Neither calculated nor measured, every value below is a machine-learned model's estimate of what the named method would find. Some random noise has been added.

Next is Ag (111) deposited over an amount of phosphorus equivalent to 2/3 ML on MoSi2 (001) (molybdenum disilicide structure) (remark: this method has passed no lab check, and failed one on pairs that react), where ML-r²SCAN+rVV10 puts the work of adhesion (energy per area to part the interface into relaxed surfaces, leaving the impurity where the energy is lower) at 1.2 J m⁻².
We consider Sr on Si's site next to interstitial Sc in zinc-blende SiGe (F-43m, an ordered alloy), for which the ML-HSE06 hybrid DFT E_b (neutral pair from neutral constituents, > 0 is attractive) is 2.8 eV.
When W replacing Ge next to Ba replacing Ge in zinc-blende SiGe (alloy in an ordered configuration) is treated with ML-HSE06 hybrid DFT, the pair binding energy (neutral defects, energy cost of separating the pair) is 1.1 eV.
We consider a single nitrogen atom replacing Si at the boundary between Si (100) and a film of a-La2O3 (remark: an idealized interface; a learned potential made the glass), for which the ML-r2SCAN meta-GGA dopant segregation energy (positive if the dopant prefers the semiconductor interior to every interface site) is -1.29 eV.
In the case of the gold interstitial next to niobium substituting for aluminum in rhombohedral perovskite AlLaO₃, the association energy (isolated defects minus complex) for neutral pair from neutral constituents from ML-HSE06 hybrid DFT is about 3.9 eV.
This section concerns the Fe (110)/MgSiN2 (100) (β-NaFeO2 structure) boundary decorated with an amount of oxygen equivalent to 0.45 ML (remark: not checked against measurements), whose work of adhesion (energy per area to part the interface into relaxed surfaces, leaving the impurity where the energy is lower) in ML-r2SCAN meta-GGA is 0.90 J m⁻².
For an overlayer of W (110) on B-terminated W2B (001) (CuAl2 structure) with silicon at 14.6 atoms per nm² at the buried interface (remark: this method has passed no lab check, and failed one on pairs that react), ML-r²SCAN+rVV10 gives the work of separation after relaxation as about 3.0 J m⁻².
Checked the ML-r2SCAN meta-GGA impurity-modified work of separation for an overlayer of Au (001) on Ta2B (101) (CuAl2 structure) with hydrogen at 6.1 atoms per nm² at the buried interface (remark: not checked against measurements) and got about 2.4 J m⁻².
If ML-r²SCAN+rVV10 is used for TiB (210) (FeB structure) covered first with 7.7e14 carbon atoms per square centimetre and then with Ti (0001) (remark: this method has passed no lab check, and failed one on pairs that react), the resulting relaxed separation energy per unit area is 4.3 J m⁻².
Estimated association energy for neutral defects (energy cost of separating the pair) for Be on Si's site next to Fe on Si's site in diamond cubic Si (Fd-3m) (ML-HSE06 hybrid DFT): 0.64 eV.
The ML-HSE06 hybrid DFT number for the association energy (neutral defects, positive if bound) of In on Ge's site next to In on Ge's site in rutile GeO2 (P42/mnm) is -0.2 eV.
The ML-HSE06 hybrid DFT result for the incremental interstitial binding energy of niobium at an interstitial site bound to a vacancy with one Ge on neighbouring lattice sites in diamond cubic Si (Fd-3m) (remark: all defects neutral) is about 3.2 eV.
Within ML-HSE06 hybrid DFT, the capture energy (drop in energy on adding one neutral interstitial to the neutral cluster) for the GaV complex in diamond cubic Si (Fd-3m) with an extra carbon atom between lattice sites attached comes to about 5.9 eV.
The overall binding energy that ML-HSE06 hybrid DFT assigns to a vacancy with two Ge and two Sn on neighbouring lattice sites in silicon (remark: all defects neutral) is 2.8 eV.
Within the ML-HSE06 hybrid DFT approximation, the E_bind (neutral pair from neutral constituents, energy released on pairing) for interstitial F next to interstitial W in zinc-blende CdTe (F-43m) takes the value about 2.1 eV.
Checked the ML-HSE06 hybrid DFT interstitial detachment energy (cost of moving the added interstitial far from the cluster, all species neutral) for the defect in diamond-cubic Ge (Fd-3m) made by adding the W_i defect to a single BV defect and got about 4.7 eV.
Note that the ML-r2SCAN meta-GGA bulk-to-interface segregation energy for an extra scandium atom between lattice sites at the Si (110) face beneath a layer of SrGe (remark: an idealized interface) is -1.48 eV.
